Machine-learning estimates, not calculations

We ran surrogate r2SCAN+rVV10 on Cmcm ScGe2(010) on I4/mmm Gd2BiO2(103) and found that its ideal work of separation (W_sep) is 1.6 J/m2. When I-42d MgSiAs2(101) covered by Fm-3m Co2MnSn(100) is calculated with surrogate r2SCAN+rVV10 (remark: this method failed a lab check: work of separation), the ideal work of separation (W_sep) is 2.5 J/m2. When Fd-3m Si(100) on R-3m Bi2Te2Se(0001) is calculated with surrogate r2SCAN+rVV10, the ideal work of separation (W_sep) is 0.7 J/m2. We ran surrogate r2SCAN+rVV10 on Fm-3m Co2MnGa(100) on R-3m Ba3V2O8(01-12) (remark: this method failed a lab check: work of separation) and found that its ideal work of separation (W_sep) is 1.1 J/m2. When Pbam Pb3O4(100) covered by Pm-3m BaMoO3(110) is calculated with surrogate r2SCAN+rVV10 (remark: this method failed a lab check: work of separation), the ideal work of separation (W_sep) is 2.2 J/m2. We ran surrogate r2SCAN+rVV10 on Fm-3m ScB12(111) on P-6m2 InSe(0001) (remark: this method failed a lab check: work of separation) and found that its ideal work of separation (W_sep) is 0.4 J/m2. We ran surrogate r2SCAN+rVV10 on Fm-3m LiBr(100) covered by P6/mmm AlB2(10-12) (remark: this method failed a lab check: work of separation) and found that its ideal work of separation (W_sep) is 0.3 J/m2. When the Zn(0001)/Nb2C(01−12) (anti-CdI2 structure) interface is calculated with surrogate r2SCAN+rVV10 (remark: this method has passed no lab check, and failed one on pairs that react), the separation work is 2.9 J/m2. When the Mo(110)/RuO2(110) (rutile structure) interface is calculated with surrogate r2SCAN+rVV10 (remark: this method has passed no lab check, and failed one on pairs that react), the separation work is 4 J/m2. When I4/mmm MoSi2(101) covered by P-6m2 MoC(10-10) is calculated with surrogate r2SCAN+rVV10, the ideal work of separation (W_sep) is 4 J/m2. We ran surrogate r2SCAN+rVV10 on P4/nmm BaZrN2(001) on F-43m AlSb(110) and found that its ideal work of separation (W_sep) is 0.6 J/m2. When I4_1/amd YSi2(001) covered by R-3m PtTe(0001) is calculated with surrogate r2SCAN+rVV10, the ideal work of separation (W_sep) is 0.7 J/m2. When I4/mmm TiAl3(112) covered by Cmcm ZrSi(010) is calculated with surrogate r2SCAN+rVV10, the ideal work of separation (W_sep) is 3.2 J/m2. We ran surrogate r2SCAN+rVV10 on Fm-3m Rb2PtCl6(110) covered by P6_3/mcm Zr5Ge3(10-10) (remark: this method failed a lab check: work of separation) and found that its ideal work of separation (W_sep) is 2.3 J/m2. When Co(0001) on MoC(10−10) (tungsten carbide structure) is calculated with surrogate r2SCAN+rVV10 (remark: this method has passed no lab check, and failed one on pairs that react), the separation work is 4.7 J/m2. We ran surrogate r2SCAN+rVV10 on Ag(001) on LaOCl(001) (matlockite structure) (remark: this method failed a lab check: a work of adhesion's change between two substrates) and found that its separation work is 0.5 J/m2. When I4/mcm Mo2B(001) on I4/mcm W2B(101) is calculated with surrogate r2SCAN+rVV10, the ideal work of separation (W_sep) is 6.1 J/m2. When P-3m1 Sm2O2Se(01-11) covered by F-43m AlAs(110) is calculated with surrogate r2SCAN+rVV10, the ideal work of separation (W_sep) is 0.9 J/m2. We ran surrogate r2SCAN+rVV10 on P4/nmm LiOH(001) covered by Fm-3m BaO(100) and found that its ideal work of separation (W_sep) is 0.7 J/m2. We ran surrogate r2SCAN+rVV10 on Pm-3n V3Ge(111) covered by Cmcm Pd3Te2(021) and found that its ideal work of separation (W_sep) is 3.6 J/m2. We ran surrogate r2SCAN+rVV10 on Fm-3m Pd(111) on Fd-3m SrPd2(110) and found that its ideal work of separation (W_sep) is 2.8 J/m2. When F-43m BP(110) covered by P6/mmm ThNi2(10-11) is calculated with surrogate r2SCAN+rVV10 (remark: this method failed a lab check: work of separation), the ideal work of separation (W_sep) is 2.7 J/m2. We ran surrogate r2SCAN+rVV10 on Fm-3m Ar(111) covered by P6_3/m Ti3Se4(10-10) (remark: this method failed a lab check: work of separation) and found that its ideal work of separation (W_sep) is 0.2 J/m2. When I4/mmm Sr4As2O(001) covered by Pm-3m CsPbCl3(100) is calculated with surrogate r2SCAN+rVV10, the ideal work of separation (W_sep) is 0.9 J/m2.